Machine-learning estimates, not calculations

According to ML-estimated HSE06, a Hf_Ga substitution paired with a tantalum atom occupying a gallium site in wurtzite GaN in P63mc has a binding energy (attraction positive) for Hf_Ga(+1) + Ta_Ga(0) → Hf_Ga–Ta_Ga(+1) of 0.39 eV.
According to estimated HSE06, the first-neighbour pair formed by one Na atom in an interstitial position and Bi occupying one Si site in diamond cubic Si (remark: shallow levels aren't counted) has a +1/0 thermodynamic level (from VBM) of 0.95 eV.
At the ML-predicted HSE06 level, interstitial N beside Y substituting for Zn in wurtzite ZnO in P63mc shows an equilibrium binding energy at the conduction band's bottom of 1.08 eV.
At the ML-predicted HSE06 level, the B_Ga-Fe_Ga complex in CuAu-type InGaAs2 (an ordered alloy) shows a fixed-charge binding energy (q = -1) of 0 eV.